# Values estimated by a neural network for possibly hypothetical materials (not simulated directly)

Crystal & Space group & System & Method & Lattice thermal conductivity κ$_{pure}$ of isotopically pure material [W m-1 K-1] \\
\hline
CsAl$_3$Sb$_2$Te$_2$ & P4$_2$/mmc & absolute temperature 300 K & ML-DFT-r2SCAN & 2.6 \\